Machine-learning estimates, not calculations

- alpha-quartz SiO2 (space group P3221), P_Si-Se_O complex: ML-predicted HSE06 pair binding energy (P_Si(-1) + Se_O(0) → P_Si–Se_O(-1)) 1.39 eV
- diamond cubic Si (space group Fd-3m), Sb on Si's site next to interstitial vanadium (V, which isn't a vacancy): ML-predicted HSE pair binding energy for Sb(Si)^1+ + vanadium(i)^1+ → (Sb(Si)-vanadium(i))^2+ (energy cost of separating the pair) -0.2 eV
- AlN (space group P63mc), Cl(N) diffusing via V(N) in charge state -1, wurtzite: surrogate r2SCAN migration barrier 5.02 eV
- InGaZnO4 (space group P2/m), vacancy left by a missing In atom next to a single Sc atom replacing Zn, an ordered alloy: ML-predicted HSE06 binding energy (positive if they attract) (Sc_Zn(+1) + v_In(0) → Sc_Zn–v_In(+1)) 0.06 eV